Estimated by a model fitted to DFT

A strontium–iron defect pair (Sr_Ga–Fe_Ga) in GaN was studied in estimated HSE06 (remark: shallow levels aren't counted), where its transition level above valence band (0/-1) equals 0.92 eV.
Within estimated HSE06, a copper–lithium defect pair (Cu_i–Li_Hf) in m-HfO2 (remark: shallow levels aren't counted) is found to have a transition level above valence band (+1/0) of 0.85 eV.
The vanadium interstitial neighboring a substitutional antimony impurity in Si was studied in surrogate HSE06, where its binding energy (positive if they attract) (Fermi level at mid-gap) equals -0.2 eV.
Vanadium substituting for silicon neighboring beryllium substituting for silicon in 4H-SiC was studied in surrogate HSE06 (remark: shallow levels aren't counted), where its transition level above valence band (-1/-2) equals 1.96 eV.
A sodium–copper defect pair (Na_i–Cu_i) in α-quartz SiO2 [P3_221, No. 154] was studied in ML-estimated HSE06, where its binding energy (positive if they attract) (Cu_i(+1) + Na_i(+1) → Cu_i–Na_i(+2)) equals -0.97 eV.
Within estimated HSE06, interstitial arsenic (As_i) diffusion in corundum Al2O3 (q = +1) is found to have a migration barrier of 2.17 eV.